Estimated by a model fitted to DFT

## m-HfO₂, lutetium–magnesium defect pair (Lu_Hf–Mg_Hf)
ML-estimated HSE06 results
E_bind (Lu_Hf[-] + Mg_Hf[+] → (Lu_Hf-Mg_Hf)[0], isolated defects minus complex): 0.74 eV

## wurtzite GaN, lithium–tungsten defect pair (Li_Ga–W_Ga)
ML-predicted HSE06 results
E_bind (Li_Ga[2-] + W_Ga[2+] → (Li_Ga-W_Ga)[0], isolated defects minus complex): 2.12 eV